Surrogate-model predictions

Crystal; Theory; Remark; Interfacial work of separation [J/m^2]
ε-Cu15Si4(100)/bcc Nb(110) junction; ML-predicted r²SCAN+rVV10; -; 3.93
orthorhombic NiSi(011)/orthorhombic MgSiN2(100) junction; ML-predicted r²SCAN+rVV10; this method failed a lab check: work of separation; 2.8
cubic YPd3(100)/cubic LaPt2(111) junction; ML-predicted r²SCAN+rVV10; -; 3.49
hexagonal PtSb(10-10)/cubic MgS(100) junction; ML-predicted r²SCAN+rVV10; this method failed a lab check: work of separation; 0.28